Neural-network predictions for real and hypothetical materials (not calculations):

Compound	Space group	Functional	Remark	Result
Mo3Te4(10-11) on a ZrRu(110) substrate	-	ML-r2SCAN+rVV10	this method failed a lab check	interfacial work of separation 2.04 J/m2
ZnAu2Ag2	#36	ML-r2SCAN, from the Fermi surface	-	mean free-carrier plasma frequency ωpl 6.59 eV